These calculated values have been blurred a little, so none is exact

compound	symmetry	case	theory	remark	result
aluminum arsenide	F$\bar{4}$3m	Sn$_{\mathrm{i}}$ diffusion, zinc-blende, 2+ charge state	approximate HSE06	-	3D migration barrier 1.05 eV
boron nitride	P6$_{3}$/mmc	Cr$_{\mathrm{i}}$ diffusion, hexagonal, neutral charge state	approximate r2SCAN	At the highest saddle the closed shell isn't the lowest electronic state; If the spin changes on the way, to 4 unpaired electrons, the barrier in r2SCAN could be as low as 0.35 eV; If the spin changes on the way, to 4 unpaired electrons, the barrier in HSE06 could be as low as 0.19 eV; If the spin changes on the way, to 2 unpaired electrons, the barrier in r2SCAN in the smaller cell could be as low as 1.31 eV	migration energy barrier E$_{m}$ parallel to the (0 0 1) plane 2.39 eV
gallium nitride	P6$_{3}$mc	diffusion of the Zr$_{\mathrm{Ga}}$-V$_{\mathrm{Ga}}$ complex, wurtzite, 2- charge state	approximate r2SCAN	-	3D migration barrier 2.26 eV
germanium dioxide	P4$_{2}$/mnm	diffusion of the W$_{\mathrm{Ge}}$-V$_{\mathrm{Ge}}$ complex, rutile, 2- charge state	approximate HSE06	-	migration energy (E$_{m}$) parallel to [0 0 1] 4.24 eV